A fitted model's guesses for known or invented materials.

[ML-HSE06 + spin-orbit coupling] In0.625Ga0.375As0.4375P0.5625–Hg0.3125Cd0.25Mg0.4375S0.75Se0.25 heterointerface, (001) orientation, at the in-plane lattice constant of InP (remark: this method failed a lab check): electron barrier from the first layer into the second = -0.1 eV
[ML-HSE06 + spin-orbit coupling] Al0.5625Ga0.4375As0.125P0.875/In0.0625Al0.9375P on Al0.6875Ga0.3125P(110) (remark: this method failed a lab check): electron barrier from the first layer into the second = -0.2 eV
[ML-HSE06 + spin-orbit coupling] ZnCdSe (Zn content 43.75%)–Cd0.375Mg0.625S0.125Se0.6875Te0.1875 heterointerface, (001) orientation, at the in-plane lattice constant of Zn0.875Cd0.125Se (remark: this method failed a lab check): electron barrier from the first layer into the second = 0.5 eV
[ML-HSE06 + spin-orbit coupling] InP/In0.1875Al0.25Ga0.5625As0.4375P0.5625 on In0.8125Al0.1875P(001) (remark: this method failed a lab check): electron barrier from the first layer into the second = 0.4 eV